ML-DFT (r2SCAN) predicts that monoclinic CoEr3Pr3Si6 [C2/m, no. 12] (remark: 4f moments left out) has a relative change in magnetic moment per unit volumetric strain, (dM/M)/(dV/V) of 2.71.

ML-r2SCAN+rVV10 and PBEsol+U predicts that triclinic STe3Tl2Zn [P1, no. 1] has a maximum longitudinal piezoelectric stress coefficient of 0.52 C/m2.